Values estimated by a neural network for real and hypothetical materials (not calculations)

Calculations on the β-Ga2O3(010)/PdTe interface with ML-r2SCAN yield a γ_int of 1.56 J m-2.
With ML-HSE06, we obtain for AgMgSr2 (space group P4/mmm) an estimated Eg of 0.00 eV.
With ML-r²SCAN+D3, we obtain for melt-quenched amorphous Ga0.08Ge0.38Te0.54 (remark: a learned potential made the glass) a formation energy per atom of 0.00 eV atom⁻¹.
Calculations on C6H11N3O3 (space group P21) with ML-r²SCAN+rVV10 yield an electron band mass of 6.7 m₀.
With ML-HSE06 + spin-orbit coupling, we obtain for In0.875Ga0.125As/Hg0.4375Zn0.5625S0.4375Se0.4375Te0.125 on GaAs0.375Sb0.625(001) (remark: this method failed a lab check) a valence band offset ΔEv (positive if lower in Hg0.4375Zn0.5625S0.4375Se0.4375Te0.125) of 0.49 eV.
With ML-HSE06+D3, we obtain for SbBr2F (space group Pnma) a formation enthalpy of -1.19 eV atom⁻¹.
Calculations on C2Ge3Ho12Nb12P9 (space group R3m) with ML-r2SCAN (remark: 4f levels left out) yield an estimated Eg of 0.00 eV.
Calculations on the interface of InGaAs (In fraction 0.125) with Al0.875Ga0.125As0.3125Sb0.6875, (001) orientation, at the in-plane lattice constant of GaAs0.6875Sb0.3125 with ML-HSE06 + spin-orbit coupling (remark: this method failed a lab check) yield a conduction band offset ΔEc (positive if lower in In0.125Ga0.875As) of 0.58 eV.
Calculations on Cl6HgPtTl (space group P312) with ML-r²SCAN+rVV10 yield a formation enthalpy of -0.80 eV atom⁻¹.
Calculations on crystalline CrNb on an a-HfO2 substrate with ML-r2SCAN (remark: a learned potential made the glass; this method failed a lab check) yield a metal gate effective work function of 3.78 eV.
With ML-r2SCAN, we obtain for melt-quenched amorphous Sn0.44Te0.33Se0.23 (remark: a learned potential made the glass) a static dielectric constant ε0 of 38.3.
Calculations on CsPaS3 (space group Pm-3m) with ML-r²SCAN+rVV10 yield a static εr of 29.3.
Calculations on Ag2AuFeNi7Pd2 (space group P4/mbm) with ML-r2SCAN yield a plasma frequency of 5.23 eV.
Calculations on CaMg2Yb(110) surface (space group P4/mmm) with ML-r²SCAN+rVV10 yield a workfunction of 3.26 eV.
Calculations on GaO6Sc3 (space group Cmc21) with ML-r2SCAN (remark: without LO-TO splitting) yield a highest phonon wavenumber at q = 0 (without LO–TO splitting) of 713 cm⁻¹.
Calculations on Hf2MgPdSc4 (space group R-3m) with ML-r2SCAN yield a formation enthalpy of -0.17 eV atom⁻¹.
With ML-r²SCAN+rVV10 with HSE06 band edges, we obtain for F-43m GaAs(110) on a P31c Ge3N4(10-10) substrate a valence band offset ΔEv (positive if lower in Ge3N4) of 1.27 eV.
Calculations on C3TiW2 (space group P63/mmc) with ML-r2SCAN yield a B0 of 351 GPa.
Calculations on the (110) surface of Mn9Ni2PtN3 (space group Pna21) with ML-r2SCAN yield an E_surf of 1.66 J m-2.
With ML-r²SCAN+rVV10, we obtain for a neutral P vacancy in NbP2Se6 (space group P1) (P-rich) a formation energy of 1.32 eV.
With ML-r2SCAN, we obtain for Ga12Hf16Y(110) surface (space group I-43m) an E_surf of 1.83 J m-2.
With ML-r²SCAN+rVV10, we obtain for ordered Nb0.5Ta0.5(112) surface (space group Cmmm) an E_surf of 2.91 J m-2.
With ML-r2SCAN, we obtain for a-Co0.72Fe0.19Y0.05B0.04 (remark: a learned potential made the glass; the modulus is about 15% above a fully relaxed glass's) an elastic modulus of 139 GPa.
With ML-r²SCAN+rVV10, we obtain for BiCaPSn2 (space group P4/mmm) a shear modulus μ of 22.4 GPa.
Calculations on LaAu5As (space group P4/mmm) with ML-HSE06 yield an estimated Eg of 0.00 eV.
With ML-r²SCAN+rVV10, we obtain for amorphous Si65P24Mg11 oxide (remark: a learned potential made the glass) a density (d) of 2.34 g/cm^3.
With ML-r²SCAN+rVV10 with HSE06 band edges, we obtain for the NbN(100)/1L-GeS contact (remark: this method failed a lab check) a ΦBn of 0.57 eV.
With ML-r²SCAN with HSE06 band edges, we obtain for Ho on the Ca site (Ho_Ca) in CaO6Si2Zn (space group R-3) (remark: further charges may be stable; 4f levels left out) an E(0/-1) - E_VBM of 6.10 eV.
With ML-r²SCAN+rVV10, we obtain for bilayer CdGa4N2H4Cl2 (remark: this method failed a lab check) a work of adhesion (Wad) of 0.299 J m-2.
Calculations on Ia-3 Mg3P2(100) on I-43d Cu15Si4(100) with ML-r²SCAN+rVV10 (remark: this method failed a lab check) yield an ideal work of separation (W_sep) of 1.90 J m-2.
Calculations on the Tl(0001)–PbWO4(101) interface with ML-r²SCAN+rVV10 with HSE06 band edges yield a ΦBn of 1.55 eV.
Calculations on a vacancy on the N sublattice (V_N) in N4Si3 (space group Fd-3m) with ML-HSE06 (remark: further charges may be stable) yield an E(+1/0) - E_VBM of 4.06 eV.